Neural-network predictions for real and hypothetical materials (not simulated directly)

ML-HSE06, on the structure from r²SCAN+U gives MoCoNi2O6 (P2/c) a high-frequency dielectric constant (HSE06) of 5.60.
ML-HSE06 hybrid DFT gives CaP2O6 (calcium metaphosphate) (C2/m) an optical dielectric constant of 2.45.
ML-r2SCAN meta-GGA gives Li2GeO3 (lithium metagermanate) (Cmc2_1) an optical dielectric constant of 2.87.
ML-HSE06 hybrid DFT predicts that GaSc4Sr4B3S16 (Cm) has an optical dielectric constant of 5.22.